Estimated by a model fitted to DFT

Formula  Method  Remark  Work of separation W_sep [J m-2]
Fm-3m Co2MnAl(111) on P-62m Pd2Ge(10-10)  ML-predicted r2SCAN+rVV10  -  3.93
rhodium silicide (100) (P2₁3)/Nb₃Te(100) (Pm-3n) interface  ML-predicted r2SCAN+rVV10  -  3.39
YbHg(111) (Pm-3m)/strontium sulfide (100) (Fm-3m) interface  ML-predicted r2SCAN+rVV10  this method failed a lab check: work of separation  0.83
strontium bismuth tantalate (100) (Cmc2₁)/calcium titanate (100) (Pnma) interface  ML-predicted r2SCAN+rVV10  -  1.24
P4/mmm TiAl(001) on F-43m ZnTe(100)  ML-predicted r2SCAN+rVV10  this method failed a lab check: work of separation  2.27
praseodymium hexaboride (111) (Pm-3m)/HoHg(111) (Pm-3m) interface  ML-predicted r2SCAN+rVV10  -  2.05
LaRh(010) (Cmcm)/Sr₃As₄(110) (Fdd2) interface  ML-predicted r2SCAN+rVV10  this method failed a lab check: work of separation  1.23
Pnma ZrGe(001) on Pnma GeSe(001)  ML-predicted r2SCAN+rVV10  this method failed a lab check: work of separation  1
ruthenium diphosphide (010) (Pnnm)/copper aluminum oxide (11-20) (P6₃/mmc) interface  ML-predicted r2SCAN+rVV10  -  1.04
gold(111) in contact with ZrO2-terminated barium zirconate (001) (cubic perovskite structure)  ML-predicted r2SCAN+rVV10  this method failed a lab check: a work of adhesion's change between two substrates  0.89
yttrium dihydride (110) (Fm-3m)/yttrium orthoaluminate (001) (Pnma) interface  ML-predicted r2SCAN+rVV10  this method failed a lab check: work of separation  1.89
zirconium disilicide (001) (Cmcm)/lanthanum nitride (100) (Fm-3m) interface  ML-predicted r2SCAN+rVV10  this method failed a lab check: work of separation  1.61
silver subfluoride (10-10) (P-3m1)/rubidium trisulfide (110) (Cmc2₁) interface  ML-predicted r2SCAN+rVV10  this method failed a lab check: work of separation  0.73
Gd₂BiO₂(001) (I4/mmm)/Cr₅B₃(001) (I4/mcm) interface  ML-predicted r2SCAN+rVV10  -  3.75
Ru₇B₃(11-20) (P6₃mc)/RbHoSe₂(10-14) (R-3m) interface  ML-predicted r2SCAN+rVV10  this method failed a lab check: work of separation  1.54
Cu₃Sn(001) (Pmmn)/magnesium silicon arsenide (110) (I-42d) interface  ML-predicted r2SCAN+rVV10  this method failed a lab check: work of separation  1.15
Ni₂In₃(01-11) (P-3m1)/zinc telluride (100) (F-43m) interface  ML-predicted r2SCAN+rVV10  this method failed a lab check: work of separation  1
ScPd₃(110) (Pm-3m)/iron palladium (001) (P4/mmm) interface  ML-predicted r2SCAN+rVV10  -  4.21
I4/mmm NbGa3(101) on Fd-3m C(110)  ML-predicted r2SCAN+rVV10  this method failed a lab check: work of separation  4.05
Fm-3m Co2FeAl(110) on I-42d ZnSiAs2(101)  ML-predicted r2SCAN+rVV10  this method failed a lab check: work of separation  1.78
SrNb₄O₆(001) (P4/mmm)/indium(101) (I4/mmm) interface  ML-predicted r2SCAN+rVV10  -  0.92
thorium monotelluride (110) (Pm-3m)/FeNi(001) (P4/mmm) interface  ML-predicted r2SCAN+rVV10  -  2.4
NbAu₂(10-11) (P6/mmm)/hafnium disilicide (021) (Cmcm) interface  ML-predicted r2SCAN+rVV10  -  2.9
lithium(110) in contact with zirconium nitride (110) (rock salt structure)  ML-predicted r2SCAN+rVV10  this method has passed no lab check, and failed one on pairs that react  2.3
I4/m Hf5Te4(110) on Im-3m Ta(110)  ML-predicted r2SCAN+rVV10  -  2.42
nickel carbide (11-23) (R-3c)/arsenic(0001) (R-3m) interface  ML-predicted r2SCAN+rVV10  -  1.75
Pd₂B(010) (Pnnm)/magnesium diboride (0001) (P6/mmm) interface  ML-predicted r2SCAN+rVV10  -  2.53
ZrPtGe(100) (Pnma)/tantalum nitride (100) (Fm-3m) interface  ML-predicted r2SCAN+rVV10  -  2.72
P-421c Pd4S(100) on Im-3m Cr(110)  ML-predicted r2SCAN+rVV10  -  3.96
arsenic pentoxide (100) (P2₁2₁2₁)/magnesium oxide (100) (Fm-3m) interface  ML-predicted r2SCAN+rVV10  -  1.22
TmAu(111) (Pm-3m)/trinickel boride (010) (Pnma) interface  ML-predicted r2SCAN+rVV10  -  3.78
MgPd(111) (Pm-3m)/Zr₅Si₃(0001) (P6₃/mcm) interface  ML-predicted r2SCAN+rVV10  -  3.75